# Neural-network predictions for materials that may not exist

ML-DFT (r2SCAN) predicts that YZr2ScAl4Si8Au4 (P-3m1) has a density of states at the Fermi level of 0.252 per eV per atom.
ML-r²SCAN + spin-orbit coupling predicts that TaClF8 (P-1, triclinic) has a hole-band spin splitting of 0.00 meV.
ML-r²SCAN+rVV10 with HSE06 band edges predicts that Pnma GdGaO3(110) on P63/mmc LiO(11-20) (remark: 4f levels left out) has a band offset CBM(film) − CBM(substrate) of 0.89 eV.
ML-r²SCAN+U gives AgCr3(SO4)2(OH)6 (R-3m, rhombohedral) a vibrational contribution to the free energy at 600 K of 55 meV per atom.
ML-DFT (r2SCAN) predicts that Y5Al2Mo2Ir4O24 (P63/mmc) has a 33 component of the elastic stiffness tensor in Voigt notation of 316 GPa.
ML-DFT (r2SCAN) predicts that Hf3Cu4Ge2 (C2/m) has a resistivity × MFP along the best axis of 14.8 ×10⁻¹⁶ Ω m².
ML-r²SCAN+rVV10 and r²SCAN predicts that Ba2SrYInTe2Se4 (P-1, triclinic) has a total IR intensity of 2274 km/mol.
ML-DFT (r2SCAN) predicts that SrZn2N2 (P-3m1, trigonal) has a vibrational contribution to the free energy at 600 K of -93 meV per atom.
ML-DFT (r2SCAN) gives Ca2Pd2Ge3 (Cmcm, orthorhombic) an energy of the lowest-lying plasmon of 14.3 eV.
ML-DFT (r2SCAN) gives Y5PdGe4 (P4/mmm, tetragonal) a mean imaginary dielectric constant ε₂ due to interband transitions at wavelengths of 800 to 2500 nm of 33.1.
ML-r²SCAN+rVV10 and r²SCAN gives CdZn3Te4 (P-43m, cubic) a maximum shear piezoelectric response d_shear of 1.00 pC/N.
ML-DFT (r2SCAN) gives SrAlH4Cl (C2/m, monoclinic) a r2SCAN gap without SOC of 4.32 eV.
ML-r²SCAN+rVV10 predicts that Mg22H28V6O8In (P-1, triclinic) has a hole density-of-states effective mass of 8.7 m_0.
ML-DFT (r2SCAN) gives NaTiCdBiO5 (P21/c) (at 300 K) a median lifetime of heat-carrying phonons of 9.1 ps.
ML-r²SCAN+rVV10 gives CaMnAsF (P4/nmm, tetragonal) (300 K) a heat-capacity-weighted anharmonic phonon linewidth as a percentage of frequency of 1.55.
ML-DFT (r2SCAN) gives Mg2ZnSeS2 (Cmc2_1, orthorhombic) an ε_ion of 2.75.
ML-hybrid DFT (HSE06) gives Ba2MnAs2 (Ibam, orthorhombic) a predicted minimum vertical gap between the valence and conduction bands of 1.42 eV.
ML-DFT (r2SCAN) predicts that Ba3Pd2Pt7 (R-3m, rhombohedral) has a small-sphere absorption in water over the 700–1350 nm range of 3.90 μm²/μm³.
ML-r²SCAN+U shifted to the HSE06 gap predicts that NaKCr(PO4)F (Pnma, orthorhombic) has a predicted onset energy in excess of the band gap E_g of 0.188 eV.
ML-r²SCAN+rVV10 gives Fm-3m LaN(100) on I-42d AgAlS2(101) a potential step due to the interface dipole of -2.18 eV.
ML-r²SCAN shifted to the HSE06 gap + spin-orbit coupling predicts that ScBiTe2MoO10 (P-1, triclinic) has a direct optical absorption coefficient α at λ = 589 nm of 0.0 per μm.
ML-r²SCAN + spin-orbit coupling predicts that NaScSb2O7 (C2, monoclinic) has a spin splitting of the conduction band of 0.0 meV.
ML-DFT (r2SCAN) predicts that ScN6 (P63/mmc) has a 11 component of the elastic stiffness tensor in Voigt notation of 115 GPa.
ML-DFT (r2SCAN) predicts that Rh8Al (I4/mmm) has a lowest bare plasma energy over all polarisations of 4.47 eV.
ML-r²SCAN+rVV10 shifted to the HSE06 gap predicts that C23H27ClO4 (P1, triclinic) has a V-number of 32.1.
ML-DFT (r2SCAN) gives Ca4Hf3O10 (I4/mmm, tetragonal) (300 K) a heat-capacity-weighted anharmonic phonon linewidth as a percentage of frequency of 7.57.
ML-r²SCAN shifted to the HSE06 gap predicts that Ba2Sr3CaZn2Si4O16 (Pm, monoclinic) has a direct-transition absorption onset at α = 1 × 10⁴ cm⁻¹ of 6.30 eV.
ML-r²SCAN+rVV10 with HSE06 band edges predicts that the point defect V_Ag in BaAgScO3 (P2_1/m, monoclinic) (remark: further charges may be stable) has a (0/1−) defect level below the bottom of the conduction band of 2.83 eV.
ML-HSE06+D3 predicts that CdZnBr4 (P-42m) has a calculated density of 4.52 g cm⁻³.
ML-DFT (r2SCAN) predicts that ScAgAu2 (Pmmn, orthorhombic) has an imaginary part of the interband dielectric function at 2 eV of 11.5.
ML-DFT (r2SCAN) gives SrAl2Ge2O8 (C2/c, monoclinic) a refractive index of 1.635.
ML-DFT (r2SCAN) gives Cu3Pt7Pd2 (R-3m) a dielectric loss factor ε″ at 633 nm wavelength of 19.2.